1. CoAl(110) on SnO2(100) (rutile structure): ML-r²SCAN+rVV10 with HSE06 band edges barrier height Φ_Bn -0.46 eV
2. Zn(0001) on Li2O(110) (antifluorite structure): ML-r²SCAN+rVV10 with HSE06 band edges barrier height Φ_Bn 3.31 eV